Estimates, from a fitted model

Table. ML-estimated band gap E_g [eV].
Ca0.8Pd0.2Se, 1.58
Nd3PbI2Cl9, 3.74
ErMn3Te6HfCl12, 1.96
Ca0.2322Mn2.6698Ni0.092O4, 1.80
Yb2Zn0.1Cd0.9Se4 (No. 227), 1.86
RbH4O6F3 (No. 19), 3.30
CsLu5Cd4Se12, 1.98
H4Sn3PbI12, 2.00